Estimated by a model fitted to DFT

{"compound": "4H-carborundum", "space_group": "P63mc, hexagonal", "system": "B-on-Si substitution next to a N interstitial", "method": "estimated hybrid DFT (HSE06)", "remark": "shallow levels aren't counted", "(0/-1) acceptor level above the valence band [eV]": 2.06}
{"compound": "AlN (aluminium nitride)", "system": "Sc-on-Al substitution next to a Ni interstitial", "method": "ML-estimated hybrid DFT (HSE06)", "remark": "shallow levels aren't counted", "(+1/0) donor level above the valence band [eV]": 2.54}
{"compound": "ferroelectric orthorhombic hafnium dioxide", "system": "In-on-Hf substitution next to a missing Hf atom", "method": "ML-predicted hybrid DFT (HSE06)", "remark": "shallow levels aren't counted", "(-1/-2) double acceptor level above the valence band [eV]": 1.87}
{"compound": "α-aluminium oxide", "space_group": "R-3c, rhombohedral", "system": "Fe-on-Al substitution next to a Li-on-Al substitution", "method": "surrogate hybrid DFT (HSE06)", "remark": "shallow levels aren't counted", "(+3/+2) triple donor level above the valence band [eV]": 0.08}
{"compound": "wurtzite GaN", "space_group": "P63mc", "system": "Ge on Ga's site next to Nb on Ga's site", "method": "ML-hybrid DFT (HSE06)", "remark": "shallow levels aren't counted", "(+2/+1) double donor level above the valence band [eV]": 2.23}